Estimates, from a fitted model

TaAu₂ is known to have a room-temperature ML-estimated volume per atom of 17.0 Å³ per atom.
Ag₃CN₃TeO₆ is known to have a room-temperature ML-estimated volume per atom of 14.0 Å³ per atom.
RhB4Fe3 is known to have a room-temperature ML-estimated volume per atom of 8.6 Å³ per atom.
BaTl₂F₈ is known to have a room-temperature ML-estimated volume per atom of 15.4 Å³ per atom.